Estimates from a network trained on simulations.

[ML-hybrid DFT (HSE06)] Mg6Sb4As6Ru3 (space group P-1), (010) surface, from the bulk band edges: ionization energy = 4.52 eV
[ML-r²SCAN+U] FeSiH2Pt2O6 (space group R3m): hole effective mass = 6.2 mₑ
[ML-DFT (r2SCAN)] Tc in Al at 850 K: grain-boundary segregation free energy ΔG_seg = -0.27 eV
[an ML model of a dielectric-dependent hybrid with spin–orbit coupling] interface of NaNbO3 with PbTiO3 on a (001) K0.5Ag0.5NbO3 substrate (remark: this method failed a lab check): CBO (PbTiO3 relative to NaNbO3) = 0.25 eV
[an ML model of a dielectric-dependent hybrid with spin–orbit coupling] interface of LaInO3 with BaZrO3 on a (001) PrScO3 substrate (remark: this method failed a lab check): CBO (BaZrO3 relative to LaInO3) = -0.27 eV
[ML-DFT (r2SCAN)] TlEuW2O8 (space group No. 126) (remark: without LO-TO splitting): highest optical phonon frequency at Γ = 954 cm^-1
[ML-r²SCAN+rVV10] amorphous Ge69Al31 oxynitride with 50% N (remark: a learned potential made the glass): modulus of elasticity in tension = 129 GPa
[ML-DFT (r2SCAN)] Ni3Cu–a-HfO2 interface (remark: a learned potential made the glass): work of separation with slabs frozen at the interface geometry = 1.83 J/m^2
[ML-r²SCAN+rVV10] In2Te3Se2 (space group Cc): hole effective mass = 0.94 mₑ
[ML-r²SCAN+rVV10 with HSE06 band edges] Fm-3m Ar(100) on R-3m RbLaS2(0001): VBO (Ar relative to RbLaS2) = -7.25 eV
[ML-r²SCAN+rVV10] amorphous C63Al28Mg9 oxide (remark: a learned potential made the glass): mass density (ρ) = 2.71 g/cm3
[ML-DFT (r2SCAN)] ScAuSn (space group F-43m), (210) surface: surface energy = 1.45 J/m^2
[ML-r²SCAN+rVV10] 51.7Ta2O5·20.7Y2O3·13.8HfO2·13.8ZnO glass (remark: a learned potential made the glass): E_form = -3.22 eV/atom
[ML-hybrid DFT (HSE06)] Si2(CN2)N2 (space group No. 164), Si_i (remark: further charges may be stable): ε(0/1-) − Ev = 3.61 eV
[ML-DFT (r2SCAN)] Mg8ZrFe6Pt6Au6 (space group No. 15): plasma energy = 3.49 eV
[ML-DFT (r2SCAN)] Cs2BeCl4 (space group No. 62): modulus of rigidity (G) = 7.4 GPa